formula, symmetry, method, atomic volume [Å³ per atom]
Dy3Rh7B2, No. 194, ML-r2SCAN meta-GGA, 15.3
SnHf11N11, I4/mmm, ML-r2SCAN meta-GGA, 12.3
SrIn2SnSePo5, No. 144, ML-HSE06+D3, 35.7
YFe4, No. 139, ML-r2SCAN+rVV10, 15.2
K3Rb2Ca5At15, Cmcm, ML-HSE06 hybrid DFT, 47.1
Y2MgIr3, No. 194, ML-r2SCAN meta-GGA, 18.6
CsCuPoTe2Se, No. 19, ML-r2SCAN+rVV10, 33.8
potassium thiogallate, No. 121, ML-r2SCAN meta-GGA, 24.4
BaPtO3, I41/acd, ML-r2SCAN meta-GGA, 14.8
Ag4Ni11, No. 2, ML-r2SCAN meta-GGA, 12.4
RaOs2F12, No. 2, ML-r2SCAN+rVV10, 14.2
Sr2Ca6Pd, No. 225, ML-r2SCAN meta-GGA, 42.8
Y2Ti3GaN4, No. 160, ML-r2SCAN meta-GGA, 12.9
PtCu2Bi8, No. 12, ML-r2SCAN meta-GGA, 28.2
AgCdCl6, No. 194, ML-r2SCAN+rVV10, 26.4
BaMgAgIn2, No. 44, ML-r2SCAN meta-GGA, 28.1
Ag3FeAl6, No. 187, ML-r2SCAN meta-GGA, 15.8
ordered AgIn0.5Al0.5Te2, No. 17, ML-r2SCANh, 32.5
BaIn2SnN4, Pmn21, ML-r2SCAN+rVV10, 17.1
ScBe8Al3Ni3Ag6, C2/m, ML-r2SCAN meta-GGA, 12.6
Ba7Mg2Ga18Pd3Pt6, R3m, ML-r2SCAN meta-GGA, 22.1
MgAsO3, No. 99, ML-r2SCAN+U, 13.9
Zr6VAs2, P-62m, ML-GGA-PBEsol, 19.5
C24H12Br4O8S8, No. 12, ML-r2SCAN+rVV10, 13.4